Machine-learning estimates, not calculations

- polar orthorhombic HfO2, complex of a single S atom replacing O and a single La atom replacing Hf at nearest-neighbour separation: ML-HSE06 binding energy (positive if they attract) (La_Hf(-1) + S_O(+6) → La_Hf–S_O(+5)) 1.6 eV